compound; functional; remark; result
junction between InP and Al0.5Ga0.5As0.4375Sb0.5625, coherently strained to (001)-oriented InP; ML-HSE06 + spin-orbit coupling; this method failed a lab check; valence-band offset (InP minus Al0.5Ga0.5As0.4375Sb0.5625) -0.69 eV
junction between Ge1−xSnx (x = 0.0625) and Si1−xSnx (x = 0.0625), coherently strained to (001)-oriented Si0.09375Ge0.90625; ML-HSE06 + spin-orbit coupling; this method failed a lab check; valence-band offset (Ge0.9375Sn0.0625 minus Si0.9375Sn0.0625) 0.64 eV